# Learned estimates of DFT results for real and hypothetical materials (not calculations)

Q: What does an ML model of the study of adsorption in HSE06+D4 (starting from r2SCAN's structures) give for Hf<sub>2</sub>ZrNi<sub>4</sub>Ge<sub>4</sub> (130) (space group Immm, orthorhombic)?
A: The adsorption energy of CO by HSE06+D4 is -2.15 eV.

Task: estimate the ML-DFT (r2SCAN) result for Si<sub>48</sub>Ag<sub>13</sub>Ti<sub>17</sub> (10-11) (space group P3, trigonal).
Answer: surface energy 1.29 J/m²

Task: estimate the ML-r2SCAN+rVV10 with HSE06 band edges result for the Pm-3m MgPd (111)/I4/mmm Ba<sub>4</sub>As<sub>2</sub>O (001) interface (remark: this method failed a lab check).
Answer: electron barrier 0.27 eV

Q: What does ML-DD-RSH-CAM give for P on S's site in SrSn2S4 (space group Pbcm) (remark: further charges may be stable)?
A: The transition level above valence band (0/-1) is 0.74 eV.

Q: What does ML-DFT (r2SCAN) give for Nb<sub>2</sub>CoAs<sub>2</sub> (310) (space group P4/mbm, tetragonal)?
A: The work function is 4.28 eV.

Task: estimate the ML-DFT (r2SCAN) result for the a-HfO<sub>2</sub>–TcRe interface (remark: a learned potential made the glass).
Answer: unrelaxed work of separation 2.68 J/m²

Task: estimate the ML-DFT (r2SCAN) result for the (110) surface of Ac2FeAlO6 (space group Fm-3m).
Answer: ionization energy 5.52 eV

Q: What does ML-r2SCAN with HSE06 band edges give for substitutional C on the O site (CO) in mullite-type Bi<sub>2</sub>Fe<sub>2</sub>Al<sub>2</sub>O<sub>9</sub> (remark: further charges may be stable)?
A: The transition level above valence band (+1/0) is 2.05 eV.

Q: What does ML-r2SCAN+U give for Ag<sub>2</sub>CuZnF<sub>6</sub> (space group Pna2<sub>1</sub>, orthorhombic)?
A: The formation energy is -1.82 eV per atom.

Task: estimate the ML-hybrid DFT (HSE06) result for Na<sub>2</sub>SiOS<sub>2</sub> (space group Cmc2<sub>1</sub>, orthorhombic).
Answer: electronic permittivity 3.10

Task: estimate the ML-DFT (r2SCAN) result for Pd<sub>2</sub>Pt<sub>3</sub>Ag (space group P4/mmm, tetragonal).
Answer: plasma frequency 6.15 eV

Task: estimate the ML-DFT (r2SCAN) result for Fr<sub>2</sub>O (space group Pnma, orthorhombic).
Answer: bulk modulus 15.9 GPa

Task: estimate the ML-DD-RSH-CAM result for substitutional Na on the Ba site (NaBa) in BaAuSF (space group Cmme, orthorhombic) (remark: further charges may be stable).
Answer: transition level above valence band (0/-1) 0.06 eV

Q: What does ML-DFT (r2SCAN) give for Ni and V on each other's sites in VNi<sub>3</sub> (space group Pm-3m, cubic) (charge: 0)?
A: The energy to exchange two nearby atoms is 0.44 eV.

Task: estimate the ML-DFT (r2SCAN) result for NbCrIr<sub>6</sub> (space group P2<sub>1</sub>/c, monoclinic).
Answer: bulk modulus 324 GPa

Task: estimate the ML-DFT (r2SCAN) result for Ba<sub>2</sub>Ag<sub>2</sub>O<sub>3</sub> (111) (space group C2/m, monoclinic) (from the bulk band edges).
Answer: ionization energy 3.99 eV